A fitted model's guesses for known or invented materials

ML-r²SCAN gives Pt9Cu2Al9La8Sr9 in P4mm a density of 6.75 g/cm³.